Rough figures, taken from calculations and perturbed at random

B on C's site next to interstitial C in 4H-SiC (P63mc) was studied in approximate HSE06 (remark: B_C–C_i(+1) has rearranged away from the named sites), where its transition level ε(1+/1-) measured from the VBM equals 2.28 eV.
Within approximate HSE06, the Hᵢ–Nb_Hf center in m-hafnia is found to have a pair binding energy for Nb_Hf× + Hᵢ′ → (Nb_Hf–Hᵢ)′ (positive = bound) of 0.2 eV.